formula & symmetry & system & functional & remark & result \\
\hline
Cd₄Te₂SeS & No. 121 & Sb interstitial defect (Sbᵢ) & an ML model of the study of a defect (r2SCAN+rVV10, against HSE06's band edges) & further charges may be stable & ΔE_f of the defect at midgap under optimal growth conditions for its formation 2.23 eV \\
ZnCdSe (Zn fraction 0.375)/InGaP (In fraction 0.8125) heterojunction on a (110) InP substrate & - & - & ML-HSE06 + spin-orbit coupling & this method failed a lab check & barrier height for electrons going from the first layer to the second layer 0.10 eV \\
AgAlTeS & Cc & - & ML-HSE06 hybrid DFT & - & predicted energy band gap 2.42 eV \\
ordered ZnTe₀.₂Se₀.₈ & No. 160 & - & ML-r2SCAN meta-GGA & - & total (electronic + ionic) dielectric constant 9.7 \\
C₁₆H₂₈N₂O₁₆S₂ & No. 2 & - & ML-r2SCAN+rVV10 & - & effective mass of a hole (m*_h) 11.4 m₀ \\
LuB₁₂F₁₂ & No. 15 & - & ML-r2SCAN meta-GGA & - & effective mass of electrons 1.04 m₀ \\
Rb₄NaCa₂Ag₃Br₁₂ & No. 12 & - & ML-r2SCAN+rVV10 & - & predicted energy band gap 3.12 eV \\
amorphous Sb23Ag6Hf5S66 & - & - & ML-r2SCAN with HSE06's shift & a learned potential made the glass; this method failed a lab check & predicted optical band gap E_g from the Tauc plot 1.70 eV \\
strontium nickel molybdenum oxide SrNiMo₂O₈ & No. 148 & - & ML-r2SCAN+U & without LO-TO splitting & highest-frequency Γ mode without LO–TO splitting 935 cm^-1 \\
Mo in an hcp Co matrix (T = 750 K) & - & - & ML-r2SCAN meta-GGA & - & grain boundary segregation free energy -0.25 eV \\
film of Pnnm NiSb₂(010) on I4̄3m Li₃NbO₄(100) & - & - & ML-r2SCAN+rVV10 with HSE06 band edges & this method failed a lab check & Schottky barrier height for electrons 2.40 eV \\
Al₁₄Zn₃GaAg₃Sn₄ & No. 8 & - & ML-r2SCAN meta-GGA & - & predicted energy band gap 0.00 eV \\
MoAl5 on AlAs(001) & - & - & ML-r2SCAN with HSE06 band edges & this method failed a lab check & Schottky barrier height for electrons 0.76 eV \\
Eu₂PuV₅MoO₁₅ & No. 12 & - & ML-r2SCAN+U & - & shear modulus 68 GPa \\
amorphous SiO₂/HfO₂ stack with an oxide layer whose cations are 75% thulium and 25% carbon & - & - & ML-r2SCAN meta-GGA & a learned potential made the glass; this method failed a lab check; the HfO2 is largely crystalline & ΔVt -0.292 V \\
thallium oxide Tl₂O₃ & No. 43 & (133) face & ML-RPBE & - & nitrogen adsorption energy calculated with the RPBE functional 2.02 eV \\